Estimates, from a fitted model

# ML-estimated volume per atom [Å³]; ML-estimated formation enthalpy [eV/atom]
K4NpH7O9 = 12.7, -1.7
ThB2Pt3 = 14.4, -0.68
Rb2ThIr3O9 = 13.8, -1.7
Cs2US6Rh3 = 24, -1.1
LaU2PPd2Se7 = 23, -1.2
Y2Pt2Th = 25, -1.1